To the reader: each result here is what a machine-learned model estimates the named functional would give, not a calculation or measurement. Some random noise has been added.

For a defect pair of a Sr substitutional on Ge and a Sc substitutional on Ge in zinc-blende SiGe (ordered alloy), we find the surrogate HSE E_bind (energy cost of separating the pair) for neutral defects to be 1.4 eV.
This section concerns Ni at an interstitial site next to Ta at an interstitial site in zinc blende Si₀.₅Ge₀.₅ (F4̄3m, ordered alloy), whose E_bind for neutral pair from neutral constituents (positive = bound) in surrogate HSE is about 1.29 eV.
For a single Ag interstitial attached to a vacancy with three C on neighbouring lattice sites in α-germanium (remark: all defects neutral), the binding energy of the added interstitial expected from surrogate HSE is 4.05 eV.
The surrogate HSE data give the binding energy Eb (isolated defects minus complex) for neutral pair from neutral constituents for a vacancy neighboring a Mo interstitial (Va_Si–Mo_i) in diamond cubic Si (No. 227) as 3.3 eV.
With the surrogate HSE functional, the binding energy (positive if they attract) (between neutral defects) for Ca on Si's site next to Sr on Ge's site in zinc-blende SiGe (F-43m, an ordered alloy) works out to 2.3 eV.
At the surrogate HSE level, the E_bind (neutral pair from neutral constituents, positive means attraction) for F on Si's site next to Zr on Si's site in zinc-blende SiGe (F-43m, an ordered alloy) is 2.3 eV.
Next is Li$_{\mathrm{i}}$–Li$_{\mathrm{i}}$ in α-Ge, where surrogate HSE puts the E$_{bind}$ (neutral defects, > 0 is attractive) at about 0.79 eV.
Surrogate HSE | the Ni_i defect added to a single PV defect in Si (remark: all defects neutral) | binding energy of the added interstitial | 3.88 eV
The predicted association energy (isolated defects minus complex) for neutral defects for a substitutional Mg impurity next to a substitutional Cr impurity in Si, using surrogate HSE, is 1.96 eV.
For the binding energy for neutral pair from neutral constituents (positive = bound) for a nearest-neighbor Cr_Si–Pt_Ge pair in zinc-blende SiGe (alloy with ordered site occupancy), the surrogate HSE value is about 0.7 eV.
Modelling germanium-site sodium adjacent to germanium-site gallium in zincblende Si₀.₅Ge₀.₅ (long-range-ordered alloy) with surrogate HSE, one finds that the E_bind for neutral defects (positive means attraction) is about 0.51 eV.
